Surrogate-model predictions

Compound & Space group & Case & Method & Remark & Result \\
\hline
cubic boron arsenide & F-43m, No. 216 & V_B–As_B & ML-predicted HSE06 & - & binding energy (positive if they attract) (Fermi level at the conduction band's bottom) 1.39 eV \\
rock-salt tantalum carbide & - & vacancy-assisted diffusion of substitutional potassium on tantalum sites & ML-r2SCAN & - & migration barrier 4.92 eV \\
hafnium oxide & Pca21, No. 29 & Ni_i–Nb_Hf & surrogate HSE06 & - & binding energy (positive if they attract) (between neutral defects) 0.55 eV \\
magnesium oxide & - & H_i–P_Mg & ML-predicted HSE06 & - & binding energy (positive if they attract) (P_Mg(0) + H_i(-1) → P_Mg–H_i(-1)) 2.69 eV \\
HZO & Pc, No. 7 & Zr_O–Mg_Hf, an ordered alloy & ML-HSE06 & - & binding energy (positive if they attract) (Mg_Hf(-2) + Zr_O(+2) → Mg_Hf–Zr_O(0)) 1.88 eV \\
wurtzite AlN & P63mc & interstitial H next to interstitial N & estimated HSE06 & shallow levels aren't counted & transition level below conduction band (-2/-4) 0.02 eV \\
bixbyite indium oxide & - & Co_i–Nb_In & ML-predicted HSE06 & shallow levels aren't counted & transition level above valence band (+5/+4) 0.37 eV \\
aluminum arsenide & - & Ni_i–C_As & ML-estimated HSE06 & shallow levels aren't counted & transition level above valence band (+1/0) 0.61 eV \\